These calculated values have been blurred a little, so none is exact.

Q: What is the approximate r2SCAN migration barrier for 3D diffusion for interstitial As diffusion in diamond-cubic Ge (Fd-3m, neutral charge state, unpaired electrons: 1)? A: about 0.1 eV.
For Cr migration by the interstitial mechanism in SnO (P4/nmm, tetragonal, charge 0, unpaired electrons: 2) (remark: At the lowest form or the saddle a carrier is only weakly bound, and spreads over much of the supercell; If the spin changes on the way, to 4 unpaired electrons, the barrier in r2SCAN in the smaller cell could be as low as 1.52 eV), approximate r2SCAN gives the migration energy barrier E<sub>m</sub> parallel to the (0 0 1) plane as about 1.84 eV.
The migration barrier for 3D diffusion obtained with approximate r2SCAN for interstitial Ta diffusion in zinc-blende BN (F-43m, 2+ charge state, unpaired electrons: 1) is about 2.7 eV.
Here the migration barrier for 3D diffusion for interstitial H diffusion in ordered zinc-blende Si<sub>0.5</sub>Ge<sub>0.5</sub> (F-43m, 1- charge state) is given by approximate r2SCAN as about 0.8 eV.
Using approximate r2SCAN, we find that the migration energy barrier E<sub>m</sub> parallel to the (0 0 1) plane for interstitial Co diffusion in rhombohedral LiTaO<sub>3</sub> (R3c, 1+ charge state, unpaired electrons: 2) is 1.1 eV.
Q: What is the approximate r2SCAN migration barrier for 3D diffusion for interstitial B diffusion in fluorite-type CaF<sub>2</sub> (Fm-3m, 3+ charge state) (remark: 1 of the search's elastic bands or relaxations gave no result, which could hide a lower path)? A: 0.59 eV.
With the approximate r2SCAN functional, the migration barrier for 3D diffusion for diffusion of the Mo<sub>Zr</sub>-Va<sub>Zr</sub> complex in rock-salt ZrN (Fm-3m) (remark: The lowest form has the vacancy as far from the guest as the definition allows, so they may repel, and be kept together only by the definition) works out to 4.3 eV.
Method: approximate HSE06; property: migration barrier for 3D diffusion; structure: Zr migration by the vacancy mechanism in In2O3 (Ia-3, bixbyite, on In's site, paired with a vacancy of In, charge -2); value: about 3.2 eV.
When interstitial Ar diffusion in zinc-blende BN (F-43m, neutral charge state) is treated with approximate HSE06, the migration barrier for 3D diffusion is about 1.32 eV.
The approximate r2SCAN result for the migration barrier for 3D diffusion of interstitial Li diffusion in garnet Y<sub>3</sub>Al<sub>5</sub>O<sub>12</sub> (Ia-3d, 1+ charge state) is about 0.09 eV.
